{"formula": "Ba2CS4", "sg": "P21/m", "case": "at 300 K", "xc": "ML-r2SCAN+rVV10", "median free path (heat carriers) [nm]": 15.7}
{"formula": "RaLa2O4", "sg": "Pnma", "case": "at 300 K", "xc": "ML-r2SCAN", "median free path (heat carriers) [nm]": 13.1}
{"formula": "lutetium oxyselenide (Lu2O2Se)", "sg": "I4/mmm, tetragonal", "case": "for T = 300 K", "xc": "ML-r2SCAN", "median free path (heat carriers) [nm]": 8.2}
{"formula": "Bi16ScDy7I8O32", "sg": "P21, monoclinic", "case": "for T = 300 K", "xc": "ML-r2SCAN", "median free path (heat carriers) [nm]": 17.1}
{"formula": "ordered Cs0.5Na0.5VO3", "sg": "C2/c, monoclinic", "case": "for T = 300 K", "xc": "ML-r2SCAN", "median free path (heat carriers) [nm]": 3.24}
{"formula": "Mg3LaN3", "sg": "R-3m, rhombohedral", "case": "for T = 300 K", "xc": "ML-r2SCAN", "median free path (heat carriers) [nm]": 25.2}
{"formula": "KSrBiTeO6", "sg": "P-1", "case": "at 300 K", "xc": "ML-r2SCAN", "median free path (heat carriers) [nm]": 9.8}
{"formula": "ScSiSe3", "sg": "R-3, rhombohedral", "case": "for T = 300 K", "xc": "ML-r2SCAN+rVV10", "median free path (heat carriers) [nm]": 68}
{"formula": "AlOBr", "sg": "Pmmn", "case": "at 300 K", "xc": "ML-r2SCAN+rVV10", "median free path (heat carriers) [nm]": 43}
{"formula": "HfCu2O4", "sg": "P-1, triclinic", "case": "for T = 300 K", "xc": "ML-r2SCAN", "median free path (heat carriers) [nm]": 43}
{"formula": "ordered Mg0.5Cd0.5SiAs2", "sg": "I-4, tetragonal", "case": "for T = 300 K", "xc": "ML-r2SCAN", "median free path (heat carriers) [nm]": 235}
{"formula": "SrLaAs2", "sg": "P-6m2", "case": "at 300 K", "xc": "ML-r2SCAN+rVV10", "median free path (heat carriers) [nm]": 25.8}
{"formula": "GaZn4Rb3F12", "sg": "I4mm, tetragonal", "case": "for T = 300 K", "xc": "ML-r2SCAN", "median free path (heat carriers) [nm]": 6.5}
{"formula": "La2BaTe4", "sg": "I-42d, tetragonal", "case": "for T = 300 K", "xc": "ML-r2SCAN+rVV10", "median free path (heat carriers) [nm]": 13.8}
{"formula": "PaCrGe2O8", "sg": "Cmm2, orthorhombic", "case": "for T = 300 K", "xc": "ML-r2SCAN", "median free path (heat carriers) [nm]": 49}
{"formula": "In2Ca2O5", "sg": "C2/m, monoclinic", "case": "for T = 300 K", "xc": "ML-r2SCAN", "median free path (heat carriers) [nm]": 35.1}
{"formula": "InCrSr3BO6", "sg": "R32, rhombohedral", "case": "for T = 300 K", "xc": "ML-r2SCAN+rVV10", "median free path (heat carriers) [nm]": 22.6}
{"formula": "In5Li2As3Te4", "sg": "I-4m2, tetragonal", "case": "for T = 300 K", "xc": "ML-r2SCAN+rVV10", "median free path (heat carriers) [nm]": 65}
{"formula": "Bi4Ge6O17Se", "sg": "P1, triclinic", "case": "for T = 300 K", "xc": "ML-r2SCAN", "median free path (heat carriers) [nm]": 10.9}
{"formula": "SnMg2HfN4", "sg": "Cmme, orthorhombic", "case": "for T = 300 K", "xc": "ML-r2SCAN", "median free path (heat carriers) [nm]": 84}
{"formula": "TaScMg2O6", "sg": "R3, rhombohedral", "case": "for T = 300 K", "xc": "ML-r2SCAN", "median free path (heat carriers) [nm]": 67}
{"formula": "Sc2La2SrO7", "sg": "P42/mnm, tetragonal", "case": "for T = 300 K", "xc": "ML-r2SCAN", "median free path (heat carriers) [nm]": 31.5}
{"formula": "BiNdS3", "sg": "Pnma, orthorhombic", "case": "for T = 300 K", "xc": "ML-r2SCAN", "median free path (heat carriers) [nm]": 13.9}
{"formula": "Tl3Co2F7", "sg": "C2", "case": "at 300 K", "xc": "ML-r2SCAN+U", "median free path (heat carriers) [nm]": 4.5}
{"formula": "LiBiO2", "sg": "C2/c", "case": "at 300 K", "xc": "ML-r2SCAN", "median free path (heat carriers) [nm]": 9.1}
{"formula": "CrNbO4", "sg": "C2/m", "case": "at 300 K", "xc": "ML-r2SCAN+U", "median free path (heat carriers) [nm]": 90}
{"formula": "LaLuO3", "sg": "R3c, rhombohedral", "case": "for T = 300 K", "xc": "ML-r2SCAN", "median free path (heat carriers) [nm]": 59}
{"formula": "lanthanum rhodium oxide (LaRhO3)", "sg": "R3c, rhombohedral", "case": "for T = 300 K", "xc": "ML-r2SCAN", "median free path (heat carriers) [nm]": 28.8}
{"formula": "In2Cr2La3BO12", "sg": "P-1, triclinic", "case": "for T = 300 K", "xc": "ML-r2SCAN+U", "median free path (heat carriers) [nm]": 54}
{"formula": "Ga6In2ScTe2PS10", "sg": "P-1, triclinic", "case": "for T = 300 K", "xc": "ML-r2SCAN+rVV10", "median free path (heat carriers) [nm]": 64}
{"formula": "CuPtTeO6", "sg": "C2/c, monoclinic", "case": "for T = 300 K", "xc": "ML-r2SCAN", "median free path (heat carriers) [nm]": 44}
{"formula": "SmMnSe2O6Br", "sg": "P-1, triclinic", "case": "for T = 300 K", "xc": "ML-r2SCAN+U", "median free path (heat carriers) [nm]": 15.5}